Surrogate-model predictions for real and hypothetical materials (not calculations):

Calculations on a Dy_Tc center in TcDyNa2O6 [P2_1/c] (in the growth that favours it most) with ML-r2SCAN with HSE06 band edges (remark: further charges may be stable) yield a defect formation enthalpy with the Fermi energy at midgap of 4.16 eV. Calculations on a Sn_Se center in ordered ZnTe0.5Se0.5 [R3m] with an ML model of the study of a defect (r2SCAN+rVV10, against HSE06's band edges) (remark: further charges may be stable) yield a mid-gap defect formation energy in the most favourable chemical-potential limit of 1.80 eV.